compound  space group  functional  remark  result
ReMgN3  No. 9  ML-r²SCAN  -  predicted VBM–CBM gap 2.0 eV
BePd on InGaP2(001)  -  ML-r²SCAN  -  areal energy density of the interface 0.8 J m⁻²
MoCa2BaO6  No. 148  ML-r²SCAN  -  high-frequency dielectric constant 4.1
Al (100)/single-layer SnSe junction  -  ML-r2SCAN+rVV10 with HSE06 band edges  this method failed a lab check  n-type barrier height 0.7 eV